Calculated results with some random noise added

approximate DFT-HSE06 run on 4H-silicon carbide (P6_3mc, hexagonal), As-vacancy pair (As(Si)–Va(C)) finished: complex binding energy ((As(Si)-Va(C))^- from As(Si)^+ + Va(C)^2-, positive = bound) = 2.53 eV
approximate DFT-HSE06 run on ordered Hf0.5Zr0.5O2 (Pc, monoclinic), N-vacancy pair (N(O)–Va(O)), chemically ordered alloy (remark: a level of N_O–v_O may be missing) finished: E(+/0) - E_VBM = 3.73 eV
approximate DFT-HSE06 run on sapphire (aluminum oxide), Ti-H pair (Ti(Al)–H(i)) finished: E(−/2−) - E_VBM = 6.82 eV
approximate DFT-HSE06 run on wurtzite aluminum nitride (P6_3mc, hexagonal), Be-Si pair (Be(Al)–Si(Al)) finished: complex binding energy ((Be(Al)-Si(Al))^+ from Be(Al)^0 + Si(Al)^+, positive = bound) = 0.23 eV